These calculated values have been blurred a little, so none is exact.

Estimated migration energy for two-dimensional diffusion in the (0 0 1) plane for diffusion of interstitial antimony in tin monoxide (SnO) (#129, tetragonal, q=+1) (approximate hybrid DFT (HSE06)): about 0.19 eV.
For v_Sn-mediated Ti_Sn diffusion in tin dioxide (SnO2) (#136, rutile, q=-4), the approximate DFT (r2SCAN) barrier to migration in the [0 0 1] direction is about 3.0 eV.
This section concerns N migration by the interstitial mechanism in WS2 (P63/mmc, bulk 2H, charge 0, unpaired electrons: 1), whose migration energy for two-dimensional diffusion in the (0 0 1) plane in approximate hybrid DFT (HSE06) is about 2.1 eV.
The approximate DFT (r2SCAN) migration energy for two-dimensional diffusion in the (0 0 1) plane for diffusion of interstitial fluorine in boron nitride (BN) (#194, hexagonal, q=-1) is about 0.89 eV.
Question: For O migration by the interstitial mechanism in C (Fd-3m, diamond-cubic, charge 0), what is the E_mig for 3D diffusion in approximate hybrid DFT (HSE06)? Answer: 3.2 eV.
Here the migration energy for two-dimensional diffusion in the (0 0 1) plane for Na migration by the vacancy mechanism in BeO (P63mc, wurtzite, on Be's site, paired with a vacancy of Be, charge -3) (remark: The guest and the vacancy have formal charges of one sign, so they may repel, and be kept together only by the definition) is given by approximate DFT (r2SCAN) as 1.85 eV.
At the approximate DFT (r2SCAN) level, the E_mig for 3D diffusion for diffusion of interstitial antimony in indium phosphide (InP) (#216, zinc-blende, q=+3) is 1.02 eV.
Approximate DFT (r2SCAN) barrier to migration in the [0 0 1] direction for Fe migration by the interstitial mechanism in SnO2 (P42/mnm, rutile, charge +3, unpaired electrons: 5): about 0.1 eV.
For diffusion of interstitial copper in ordered In0.5Ga0.5As (#115, ordered zinc-blende, q=+1) (remark: The lowest form's or the saddle's largest moves, in the smaller cell and then in HSE06, add up to over 0.8 Å, so HSE06's value is less sure), we find the approximate hybrid DFT (HSE06) migration energy for two-dimensional diffusion in the (0 0 1) plane to be about 0.27 eV.
